Surrogate-model predictions

[ML-r2SCAN] zircon-type hafnium(IV) silicate [I41/amd], lutetium diffusing interstitially, +1 charge state: migration barrier = 0.34 eV
[estimated r2SCAN] LaAlO3 [R-3c], Pt migration by the interstitial mechanism, rhombohedral, charge 0: migration barrier = 1.41 eV
[ML-r2SCAN] diamond-cubic elemental silicon [Fd-3m], tantalum diffusing interstitially, -1 charge state: migration barrier = 2.16 eV
[ML-r2SCAN] ZnSe [F-43m], Te migration by the interstitial mechanism, zinc-blende, charge -2: migration barrier = 0.97 eV